Surrogate-model predictions for materials that may not exist:

| crystal | space group | case | theory | remark | result |
|---|---|---|---|---|---|
| double-layer Pt2TlSe3 | - | - | ML-r²SCAN+rVV10 | this method failed a lab check | work of adhesion 0.478 J m-2 |
| TiN (001)/Ti-terminated CaTiO3 (010) (orthorhombic perovskite type) | - | - | ML-r²SCAN+rVV10 | this method failed a lab check | interfacial work of separation 1.75 J m-2 |
| monoclinic SiRuSe2S2 | #4 | - | ML-r²SCAN+rVV10 | - | average electron effective mass 0.70 m_e |
| rhombohedral Ag6Si3As4S12 | #146 | Ag vacancy defect (VAg) | ML-r²SCAN with HSE06 band edges | further charges may be stable | (0/-1) CTL above the VBM 0.22 eV |